Estimated by a model fitted to DFT

Compound & Theory & Remark & Result \\
\hline
tetragonal Si3Ge(112) [diamond structure (110)]/monoclinic Cu2SiSe3(010) junction & ML-r2SCAN+rVV10 & - & work per unit area to separate the interface into two free surfaces 2.03 J/m2 \\
Sc(0001) on ZrO2(111) (baddeleyite structure) & ML-r2SCAN+rVV10 & this method failed a lab check: a work of adhesion's change between two substrates & reversible work per unit area to separate the interface into two free surfaces 2.22 J/m2 \\